Rough figures, taken from calculations and perturbed at random

compound & symmetry & case & functional & remark & association energy (vanadium_Si⁻ + v_Si³⁻ → (vanadium_Si-v_Si)⁴⁻, positive if bound) [eV] \\
\hline
4H-silicon carbide & P63mc & vanadium substitutional on silicon neighboring a missing silicon atom & approximate hybrid DFT (HSE06) & vanadium_Si–v_Si(-4) may not be converged; vanadium_Si–v_Si can rearrange into a lower defect; v_Si can rearrange into a lower defect & 0.01 \\